# Surrogate-model predictions

[ML-r2SCAN+U] monoclinic ZnHfSi2O7 in C2: bulk modulus = 166 GPa
[ML-r2SCAN] rhombohedral ordered Sr0.5Ca0.5S in R-3m, (Sr_Ca + Ca_Sr) defect complex, charge: 0: formation energy of a close antisite pair = 0.20 eV
[ML-r2SCAN] hexagonal Y3Hf5B12C2S3 in P6_3/mmc, (10-12) facet: work function φ = 3.76 eV
[ML-r2SCAN] TaPt2 contact to diamond(110): specific interfacial energy = 4.45 J/m^2
[ML-r2SCAN+rVV10] monoclinic Cd(XeF2)(BF4)2 in P2_1/c: hole effective mass m_h* = 14.0 m_e
[ML-r2SCAN+rVV10] cubic Cs2CuScCl6 in Fm-3m: predicted bandgap = 2.20 eV
[ML-r2SCAN] AgAsO2 in Cc, neutral O vacancy, O-rich: energy of formation = 2.65 eV
[ML-r2SCAN] orthorhombic GaZn in Cmmm, (311) facet: work function φ = 4.20 eV
[ML-r2SCAN] cubic Ac2SeO6 in Fm-3m, (331) facet: surface energy = 0.89 J/m^2
[ML-r2SCAN] Nb2V4Ru3O3 in C2/c: Drude plasma energy ħΩ_p = 2.59 eV
[ML-HSE06 with spin–orbit coupling] InxGa1−xAs (x = 0.75)/In0.1875Al0.8125As0.875Sb0.125 interface grown on In0.125Al0.875Sb(001) (remark: this method failed a lab check): conduction band offset E_c(In0.1875Al0.8125As0.875Sb0.125) − E_c(In0.75Ga0.25As) = 0.93 eV
[ML-HSE06 with spin–orbit coupling] InxAl1−xP (x = 0.125)/In0.3125Ga0.6875As0.4375P0.5625 interface grown on GaAs(001) (remark: this method failed a lab check): conduction band offset E_c(In0.3125Ga0.6875As0.4375P0.5625) − E_c(In0.125Al0.875P) = 0.21 eV
[ML-r2SCAN] MgAg5 in R32: bulk modulus = 93 GPa
[ML-r2SCAN+rVV10 with HSE06 band edges] rhombohedral Y6WO12(10-11)/cubic PbS(111) heterojunction: valence band offset E_v(Y6WO12) − E_v(PbS) = -3.07 eV
[ML-r2SCAN] orthorhombic Nb6Si5 in Ibam, (Si_Nb + Nb_Si) defect complex, charge: 0: formation energy of a close antisite pair = 3.70 eV
[ML-r2SCAN with HSE06 band edges] ScPt3 contact to Si(100) (remark: this method failed a lab check): electron injection barrier = 0.52 eV